README: all listed values are machine-learned estimates of what the stated method would give and should not be cited as calculations or measurements. Some random noise has been added.

If ML-predicted HSE06 hybrid DFT is used for Br_Ge-P_Ge in diamond-cubic Ge (Fd-3m, cubic), the resulting binding energy (positive if they attract) (between neutral defects) is 1.8 eV.
For MoSi2(110) (molybdenum disilicide type) coated with Cd(0001), with 3.8e14 atoms/cm² of sulfur at the boundary (remark: this method has passed no lab check, and failed one on pairs that react), the ML-predicted r2SCAN+rVV10 work of separation is about 0.6 J/m2.
Applied to Na on In's site next to Nb on Zn's site in InGaZnO4 (P2/m, an ordered alloy), ML-predicted HSE06 hybrid DFT gives the complex binding energy (neutral pair from neutral constituents, energy cost of separating the pair) as 4.6 eV.
If ML-predicted HSE06 hybrid DFT is used for an arsenic-for-silicon substitution paired with an oxygen-for-silicon substitution (As_Si–O_Si) in zinc blende SiGe (long-range-ordered alloy), the resulting E_bind (> 0 is attractive) for neutral defects is 0.44 eV.
According to ML-predicted r2SCAN meta-GGA, the relaxed adhesion energy (work per area to split the interface, minimized over which surface keeps the impurity) for the RuAl(110)/Hf-terminated SrHfO3(101) (orthorhombic perovskite type) interface with oxygen at an areal density of 9.0 nm^-2 (remark: not checked against measurements) equals about 1.0 J/m2.
For a single indium atom replacing Si at the interface of Sb on Si(110) (remark: an idealized interface), we find the ML-predicted r2SCAN meta-GGA bulk-to-interface segregation energy to be about -0.8 eV.
The predicted association energy (energy cost of separating the pair) for neutral pair from neutral constituents for the Co–As complex (Co$_\text{i}$–As$_\text{Ga}$) in gallium phosphide, using ML-predicted HSE06 hybrid DFT, is 0.7 eV.
Estimated energy of segregation (dopant at the optimal interface site minus dopant in the semiconductor) for one selenium atom in place of a host Ge atom at an interface site in the Lu5Si3/Ge(100) stack (remark: an idealized interface) (ML-predicted r2SCAN meta-GGA): about -3.33 eV.
For the Ta_i–W_i pair in tungstenite (WS2) (P63/mmc, No. 194), ML-predicted HSE06 hybrid DFT gives the binding energy of the complex for neutral defects (isolated defects minus complex) as 1.1 eV.
For the binding energy (positive if they attract) (between neutral defects) of a H–Sc defect pair (H_Te–Sc_i) in cubic TeZn, ML-predicted HSE06 hybrid DFT yields about 1.8 eV.
In ML-predicted HSE06 hybrid DFT, the Eb (energy released on pairing) for neutral pair from neutral constituents associated with Ag on Si's site next to F on Ge's site in zinc-blende SiGe (F-43m, an ordered alloy) is about 2.1 eV.
Result for a pair made of a Sb atom occupying a Hf lattice site and the Mn interstitial in HfSiO$_4$ (I4$_1$/amd, tetragonal), ML-predicted HSE06 hybrid DFT level, binding energy (positive if they attract) (between neutral defects): 1.7 eV.
Modelling the molybdenum interstitial trapped by the Ga4V cluster in diamond-cubic Ge (Fd-3m) with ML-predicted HSE06 hybrid DFT, one finds that the neutral-interstitial binding energy is 2.3 eV.
This section concerns the (Re_Ge + Zr_Ge) complex in zinc-blende SiGe (F4̄3m, ordered alloy), whose binding energy Eb (energy cost of separating the pair) for neutral pair from neutral constituents in ML-predicted HSE06 hybrid DFT is 1.4 eV.
